compound; space group; method; result
IrO₂P₂Sr₂Ti; P-4m2, #115; ML-DFT-r2SCAN; volume-normalised absorption cross-section of a small spherical particle in water over 400–700 nm 10.6 μm²/μm³
iron indium iridium sulfide FeInIrS₅; Cc, #9; ML-r²SCAN+rVV10 shifted to the HSE06 gap; Δn at 589 nm 0.78
molybdenum phosphide MoP₃; P-1, #2; ML-DFT-r2SCAN; elastic constant C11 312 GPa
AuCrI₂O₈; P2₁/c, #14; ML-r²SCAN shifted to the HSE06 gap; direct absorption onset at α = 1 μm⁻¹ 2.75 eV